crystal  symmetry  case  theory  remark  result
NaBa3TaO6  No. 167  -  ML-r2SCAN + SOC  -  VB spin-splitting coefficient α 0.0000 eV Å
Tl2Na4S3  No. 59  T = 300 K  ML-r²SCAN  -  thermal-conductivity-weighted median phonon lifetime 5.0 ps
Tl2Sn3Po6  C2/m  -  ML-r2SCAN+rVV10  -  lowest Drude plasma frequency 2.64 eV
Rb2ZnGe  No. 63  -  ML-r2SCAN shifted to the HSE06 gap  -  absorption coefficient at 589 nm from direct transitions 31.5 per μm
Sr3BeIrO6  P-1  -  ML-r²SCAN  -  phonon free energy at 298 K 31 meV atom⁻¹
BaIn2Ag10Pt4  No. 123  -  ML-r²SCAN  -  small-sphere absorption in water over the 700–1350 nm range 4.45 μm²/μm³
Y2ZnIn2GeS8  No. 121  -  ML-r2SCAN + SOC  -  valence-band spin splitting 0.15 meV
Ba9Mg10V12ZnIr2  No. 51  -  ML-r²SCAN  -  D(EF) 0.70 per eV per atom
SnBi2Po2Te2  No. 166  -  ML-r2SCAN+D4  -  crystal density 8.13 g/cc
Cr2Rh5Ir  No. 38  -  ML-r²SCAN  -  Pugh's ductility index (B/G) 1.90
actinium oxybromide  No. 129  -  ML-r2SCAN+rVV10  -  ΘD from the first moment of the phonon DOS 362 K
Na2LiAsBr6  R3  -  ML-r2SCAN+rVV10 shifted to the HSE06 gap  -  direct absorption edge (α = 10 μm⁻¹) 3.90 eV
Cu3SnO4  No. 14  -  ML-r2SCAN+rVV10  -  magnetization 0.001 T
NbNi4Cu  No. 216  -  ML-r²SCAN  probably metallic, and in good metals electrons carry most of the heat  minimum lattice thermal conductivity κ_min 1.40 W/(m·K)
C3H11N6O3PS2  No. 2  -  ML-HSE  -  predicted smallest direct gap 4.62 eV
Ca2Cu3O5  Immm  -  ML-r²SCAN  -  θCW -329 K